ML-r2SCAN meta-GGA gives orthorhombic KTaB2O6(010) [Pmn2_1] a mean in-plane tensile surface stress of 0.13 N/m.
ML-r2SCAN meta-GGA gives tetragonal Ga2AgSn(102) [P4/mmm] a mean in-plane tensile surface stress of 1.21 N/m.
ML-r2SCAN meta-GGA gives the (100) surface of GaAs [F-43m] a mean in-plane tensile surface stress of -0.03 N/m.
ML-r2SCAN+U+rVV10 predicts that trigonal Zn(OH)2(10-10) [P-3m1] has a mean in-plane tensile surface stress of 0.36 N/m.
ML-r2SCAN meta-GGA predicts that cubic LiRhO2(100) has a mean in-plane tensile surface stress of 1.08 N/m.
ML-r2SCAN+rVV10 gives tetragonal Ba4P2O(101) [I4/mmm] a mean in-plane tensile surface stress of 0.55 N/m.
ML-r2SCAN+rVV10 gives monoclinic Y6NdTe5(20-1) [C2/m] a mean in-plane tensile surface stress of 1.12 N/m.
ML-r2SCAN+rVV10 predicts that monoclinic Ag3SbTe4(021) [C2/m] has a mean in-plane tensile surface stress of 0.44 N/m.